A fitted model's guesses (not simulated directly)

## FeCaNaNdO6 in P-1
ML-r2SCAN+U results
energy separation to the next valence band of the same spin: 0.008 eV

## monoclinic Te2O5(001)/orthorhombic CsCuO(010) junction, fit 4
ML-r2SCAN+rVV10 with HSE06 band edges results
CBO (film relative to the substrate): -1.57 eV

## Sn2La3Ca in Ibam
ML-DFT (r2SCAN) results
real part of the dielectric function at 633 nm: 5.3

## C8H10CdCl2B4 in Pc
ML-r2SCAN+rVV10 shifted to the HSE06 gap results
predicted E_onset − Eg: 0.128 eV